# Estimates from a network trained on simulations for real and hypothetical materials

ScPt2Ni2Ga2 [R-3m]; ML-r2SCAN; E_f -0.69 eV per atom
UAs3Pd4 [P4/mmm]; ML-r2SCAN; E_f -0.55 eV per atom
RaReS3 [P63/mmc]; ML-HSE06; E_f -1.28 eV per atom
MgLa3VO8 [Cmcm]; ML-r2SCAN; E_f -3.40 eV per atom
MgNbF6 [P42/mcm]; ML-r2SCAN+rVV10; E_f -3.48 eV per atom
CaYCo2Ge2P [Cm]; ML-r2SCAN; E_f -0.77 eV per atom
SrNa4Si12 [Im-3]; ML-r2SCAN; E_f -0.03 eV per atom
Tl4ThTe4 [C2/m]; ML-r2SCAN+rVV10; E_f -0.72 eV per atom
Sc3FeW2O12 [P321]; ML-r2SCAN+rVV10; E_f -2.90 eV per atom
Mg32CrMo7O40 [P2/m]; ML-r2SCANh; E_f -2.71 eV per atom
Li6Ni2MnSr2VMo4O16 [P222]; ML-HSE06; E_f -2.12 eV per atom
ZrGaSbO6 [C2/c]; ML-r2SCAN+U; E_f -2.47 eV per atom